# Values estimated by a neural network (not calculations)

ErPSe4 (I4_1/acd) / ML-r2SCAN+rVV10 (remark: without LO-TO splitting) / highest-frequency Γ mode without LO–TO splitting 457 cm⁻¹
amorphous Sn57Al32K11 oxide / ML-r2SCAN+rVV10 (remark: a learned potential made the glass) / density 5.31 g cm⁻³
Si5As6O25 (P42/mnm), F on O's site / ML-hybrid DFT (HSE06) (remark: further charges may be stable) / donor level (0/+) above Ev 3.32 eV
Mg2Er deposited on AlGaN2(10-10) / ML-r2SCAN with HSE06 band edges (remark: this method failed a lab check; 4f levels left out) / electron injection barrier 1.60 eV
Ti2Co9Pt (P4/mmm) / ML-DFT (r2SCAN) / Drude plasma energy ħΩ_p 3.62 eV
BeO(11-20) (P6_3mc) on top of ZnSnP2(110) (I-42d), lattice match 3 / ML-r2SCAN+rVV10 (remark: this method failed a lab check) / interface separation energy 0.41 J m-2
BrGa8(301) surface (I4/mmm) / ML-DFT (r2SCAN) / surface formation energy 0.27 J m-2
β-(Al0.375Ga0.625)2O3/β-Al1.25In0.25Ga0.5O3 heterostructure, pseudomorphic on β-Al1.25Ga0.75O3(010) / an ML model of a dielectric-dependent hybrid with spin–orbit coupling (remark: this method failed a lab check) / valence band step from the second layer to the first layer 0.15 eV